Surrogate-model predictions

formula, space group, case, method, remark, result
α-Al2O3, R-3c, nearest-neighbor pair of substitutional La on the Al sublattice and substitutional Be on the Al sublattice, surrogate HSE06, shallow levels aren't counted, (0/-1) level measured from the valence band maximum 1.74 eV
"Hf0.5Zr0.5O2 in hafnia's polar orthorhombic form, with Hf and Zr in alternate (001) planes", -, Sr_Zr substitutional defect with a single P atom replacing O as its nearest neighbour, estimated HSE06, shallow levels aren't counted, transition level above valence band (+3/+1) 2.48 eV
c-In2O3, -, Mg at a site normally held by In in the first coordination shell of interstitial Na, estimated HSE06, shallow levels aren't counted, energy of the +1/0 transition above the valence band top 0.37 eV
zinc-blende InP, -, nearest-neighbor pair of an Y atom occupying an In site and P on the In site, estimated HSE06, -, "energy lowering upon pairing, P_In(0) + Y_In(0) → P_In–Y_In(0) 0.25 eV"
wurtzite GaN, -, single Ag atom replacing Ga adjacent to one P atom in place of a host N atom, surrogate HSE06, -, binding energy at E_F = mid-gap 0.65 eV
β-Si3N4, -, 1NN complex of substitutional Ge on the Si site with Sn on the Si sublattice, ML-predicted HSE06, -, binding energy associated with Ge_Si(0) + Sn_Si(-2) → Ge_Si–Sn_Si(-2) 0.07 eV
zinc-blende ZnS, -, Y substituting for Zn paired with interstitial Mn, surrogate HSE06, -, binding energy for all-neutral constituents 1.01 eV
α-quartz SiO2, -, vacancy-assisted Se on O sites (with V_O) with charge 0, ML-r2SCAN, -, energy barrier for diffusion (excluding formation) 4.46 eV